Estimates, from a fitted model

Table. ML-estimated static dielectric constant.
Mg(NO3)2: 4.45
Ca3ZnIrO6: 14.1
Sr3Ca3InO9: 15.0
PbTi0.72Hf0.28O3: 200
Sr2AlSbO6: 16.3
Rb2La2FeBS7: 11.5
CeGeO4: 15.8
Ag7CaSm2Al15O30: 12.8